Learned estimates of DFT results for known or invented materials.

[ML-RPBE] MoB2 (space group P6/mmm), (20-21) surface: adsorption energy of CO by RPBE = -1.16 eV
[ML-DFT (r2SCAN)] RuRhZnSi (space group F-43m): bulk modulus = 243 GPa
[ML-DD-RSH-CAM] Zn3In2Se6 (space group R3), Sn dopant on an In site (SnIn) (remark: further charges may be stable): transition level above valence band (+1/0) = 1.99 eV
[ML-DFT (r2SCAN)] face-centered cubic Zn, isolated Hf impurity: heat of solution from its element = -0.21 eV
[ML-RPBE] VCuHg (space group Pnma), (001) surface plane: adsorption energy of H by RPBE = 0.30 eV
[ML-r2SCAN with HSE06's shift] Ta–Ba–Hf–O glass (18.7 at.% Ta, 11.6 at.% Ba, 3.7 at.% Hf and 65.9 at.% O) (remark: a learned potential made the glass; this method failed a lab check): predicted Tauc gap = 5.13 eV
[ML-DFT (r2SCAN)] NaLi3HN (space group Cc): mean electron mass = 0.52 m_e
[ML-r2SCAN+rVV10] AgMg(110) coating on Ta2Si(101) (remark: this method failed a lab check): work of separation = 2.61 J/m²
[ML-r2SCAN+rVV10] AgRh4Bi8 (space group P1): predicted band gap = 0.00 eV
[ML-hybrid DFT (HSE06)] Mg2VN3 (space group Cmc21), Al on Mg's site (remark: further charges may be stable): transition level above valence band (+1/0) = 2.51 eV
[ML-HSE06 + spin-orbit coupling] junction between Si1−xGex (x = 0.21875) and Si on a (001) Si0.75Ge0.25 substrate (remark: this method failed a lab check): electron barrier from the first layer into the second = -0.18 eV
[ML-r2SCAN+rVV10] Na3OsO4 (space group P2/c), (001) surface plane: ionization energy = 2.42 eV
[an ML model of a dielectric-dependent hybrid + spin-orbit coupling] LaScO3/KTaO3 on KTa0.5Sb0.5O3(001) (remark: this method failed a lab check): hole barrier from the first layer into the second = 0.14 eV
[ML-DFT (r2SCAN)] interface between largely disordered Ta3Tc and amorphous Al2O3, with 2 interfacial O atoms per nm² (remark: a learned potential made the glass; this method failed a lab check): effective work function = 4.02 eV
[ML-r2SCAN+rVV10] Rb2MgBr2Cl2 (space group Cmce): mean electron mass = 0.39 m_e
[ML-DFT (r2SCAN)] Zr3CGe (space group Cmmm): predicted band gap = 0.00 eV